Estimates for ideal, clean interfaces

R-3c Ni3C(01-12) on Fm-3m Au(111)
functional: ML-r2SCAN+rVV10
W_sep: 3.3 J/m²

TaMoN(001) (P4/nmm)/SrPd5(10-10) (P6/mmm)
functional: ML-r2SCAN+rVV10
W_sep: 2.42 J/m²